Surrogate-model predictions

Pm-3m Ti3AlN(110) on P6/mmm YSi2(10-10)
functional: surrogate r²SCAN+rVV10
work of separation per unit area: 4.11 J/m^2

Pnma CaTiO3(010) on P4/nmm SrTiN2(001)
functional: surrogate r²SCAN+rVV10
work of separation per unit area: 2.91 J/m^2

Zn(0001) on top of Ti₅Si₃(101̄0)
functional: surrogate r²SCAN+rVV10
remark: this method has passed no lab check, and failed one on pairs that react
interface separation energy: 2.13 J/m^2

Ni₃Ge(110) [Pm3̄m]/Li(111) [Im3̄m] interface
functional: surrogate r²SCAN+rVV10
work of separation per unit area: 2.75 J/m^2

Cs₂Se₃(010) [Cmc2₁]/SrTiO₃(100) [Pm3̄m] interface
functional: surrogate r²SCAN+rVV10
work of separation per unit area: 0.56 J/m^2

Pm-3m TmMg(100) on Pnma LaBO3(101)
functional: surrogate r²SCAN+rVV10
remark: this method failed a lab check: work of separation
work of separation per unit area: 1.65 J/m^2

Rh(111) [Fm3̄m]/YGe(001) [Cmcm] interface
functional: surrogate r²SCAN+rVV10
work of separation per unit area: 3.39 J/m^2

PrB₆(111) [Pm3̄m]/B₁₃C₂(0001) [R3̄m] interface
functional: surrogate r²SCAN+rVV10
work of separation per unit area: 3.33 J/m^2

SnS₂(0001) [P3̄m1]/Ca₄As₂O(001) [I4/mmm] interface
functional: surrogate r²SCAN+rVV10
work of separation per unit area: 0.67 J/m^2

CdP₂(110) [Pna2₁]/CdCN₂(112̄0) [R3̄m] interface
functional: surrogate r²SCAN+rVV10
work of separation per unit area: 0.96 J/m^2

P-3m1 Sm2O2S(0001) on P63/mmc K3Sb(0001)
functional: surrogate r²SCAN+rVV10
work of separation per unit area: 0.27 J/m^2

Sb(0001) on Mo2C(110) (ζ-Fe2N structure)
functional: surrogate r²SCAN+rVV10
remark: this method has passed no lab check, and failed one on pairs that react
interface separation energy: 2.25 J/m^2

I4/mcm Ir3Si(001) on R-3m Sb(0001)
functional: surrogate r²SCAN+rVV10
work of separation per unit area: 2.09 J/m^2

CaPtO₃(010) [Cmcm]/Ba₂PbO₄(001) [I4/mmm] interface
functional: surrogate r²SCAN+rVV10
work of separation per unit area: 1.91 J/m^2

Mo₂N(101) [I4₁/amd]/Ca(111) [Fm3̄m] interface
functional: surrogate r²SCAN+rVV10
work of separation per unit area: 2.45 J/m^2

ZrB₂(101̄1) [P6/mmm]/PtCoO₂(0001) [R3̄m] interface
functional: surrogate r²SCAN+rVV10
work of separation per unit area: 5.69 J/m^2